Predictions of a model fitted to DFT for real and hypothetical materials (not calculations).

ML-r2SCAN run on B impurity in Rh at T = 650 K finished: grain boundary segregation free energy = -1.2 eV